Output of a DFT surrogate for materials that may not exist (not calculations):

compound  symmetry  system  method  remark  result
Mn₅TiO₁₂  C2/m  -  ML-r2SCAN+U  -  electron effective mass 1.55 mₑ
Sr2CaTeS6  P-1  Ca on Te's site, in the growth that favours it most  ML-r2SCAN with HSE06 band edges  further charges may be stable  E_form (EF at midgap) 1.63 eV